Machine-learning estimates, not calculations

cubic Fe4N(110)/orthorhombic LaFeO3(100) | surrogate r2SCAN+rVV10 (remark: this method failed a lab check: work of separation) | work of separation: 2.16 J/m²
hexagonal NbSi2(0001)/perovskite Ti3AlN(100) | surrogate r2SCAN+rVV10 | work of separation: 3.58 J/m²
orthorhombic ScGe(010)/MAX-phase Ti2AlN(10-10) | surrogate r2SCAN+rVV10 | work of separation: 1.34 J/m²
tetragonal AlInAs2(100) [zincblende (110)]/orthorhombic antiperovskite Sr3SiO(100) | surrogate r2SCAN+rVV10 | work of separation: 0.97 J/m²
P63/mmc CuS(0001) on P4/mbm Mo3B2(100) | surrogate r2SCAN+rVV10 | work of separation: 4.28 J/m²
cubic YIr2(100)/orthorhombic SrH2(100) | surrogate r2SCAN+rVV10 (remark: this method failed a lab check: work of separation) | work of separation: 1.94 J/m²
α-Ga(001)/orthorhombic IrGe(001) | surrogate r2SCAN+rVV10 | work of separation: 2.19 J/m²
Li(110) coating on Ca-terminated CaSnO3(010) | surrogate r2SCAN+rVV10 (remark: this method failed a lab check: a work of adhesion's change between two substrates) | work of separation: 1.13 J/m²
β-MoTe2(001)/cubic ZrRh3(110) | surrogate r2SCAN+rVV10 | work of separation: 1.85 J/m²
rhombohedral GeSb2Te4(0001)/rhombohedral KLaO2(10-14) | surrogate r2SCAN+rVV10 | work of separation: 0.37 J/m²
R-3 CrBr3(0001) on Fm-3m Cs2TeCl6(111) | surrogate r2SCAN+rVV10 | work of separation: 0.22 J/m²
cubic ZrMo2(110)/orthorhombic K2Se3(100) | surrogate r2SCAN+rVV10 (remark: this method failed a lab check: work of separation) | work of separation: 3.34 J/m²